Calculated results with some random noise added

Crystal & Space group & Case & Theory & Result \\
\hline
monoclinic HfO$_2$ & P2$_1$/c, #14 & tungsten-lutetium pair (W$_{\mathrm{Hf}}$–Lu$_{\mathrm{Hf}}$) & approximate DFT-HSE06 & binding energy E$_b$ (Lu$_{\mathrm{Hf}}^{-}$ + W$_{\mathrm{Hf}}^{0}$ → (Lu$_{\mathrm{Hf}}$–W$_{\mathrm{Hf}}$)$^{-}$, positive means attraction) -0.15 eV \\
θ-Al$_2$O$_3$ & - & magnesium-hafnium pair (Mg$_{\mathrm{Al}}$–Hf$_{\mathrm{Al}}$) & approximate DFT-HSE06 & binding energy E$_b$ (Hf$_{\mathrm{Al}}^{+}$ + Mg$_{\mathrm{Al}}^{-}$ → (Hf$_{\mathrm{Al}}$–Mg$_{\mathrm{Al}}$)$^{0}$, positive means attraction) 0.45 eV \\
4H-CSi & P6$_3$mc, #186 & vacancy-oxygen pair (V$_{\mathrm{Si}}$–O$_{\mathrm{C}}$) & approximate DFT-HSE06 & transition level ε(2−/−) measured from the VBM 2.43 eV \\